TlAlS2 (R-3m) was studied in ML-HSE06, where its clamped-ion dielectric permittivity ε(∞) equals 7.8.